Values estimated by a neural network for possibly hypothetical materials.

HfHg2B (P6222, #180) was studied in ML-r²SCAN, where its imaginary part of the interband dielectric function at 1.5 eV equals 25.6.
MgAu14Ga (P4/mmm, #123) was studied in ML-r²SCAN, where its imaginary part of the interband dielectric function at 1.5 eV equals 6.9.
Within ML-r²SCAN, La5Mg4Sn (P4/mmm) is found to have a minimum unscreened plasma frequency of 1.80 eV.
BaYGaO4 (P21/c) was studied in ML-r²SCAN, where its average volume per atom equals 15.1 Å³/atom.